These calculated values have been blurred a little, so none is exact

Calculations on the N–Ti complex (N$_\text{O}$–Ti$_\text{Hf}$) in orthorhombic hafnium oxide (HfO$_{2}$) (Pca2$_{1}$) with approximate HSE06 yield an association energy for N$_\text{O}^{-1}$ + Ti$_\text{Hf}^{-2}$ ⇌ (N$_\text{O}$-Ti$_\text{Hf}$)$^{-3}$ (positive = bound) of -0.83 eV.